Estimates for ideal, clean interfaces

Fe2P-type Pd2Si(0001) on trigonal Ni2In3(0001); estimated r²SCAN+rVV10; work of separation: 2.53 J/m²
tetragonal CuInSe2(103) on loellingite FeAs2(010); estimated r²SCAN+rVV10; work of separation: 0.9 J/m²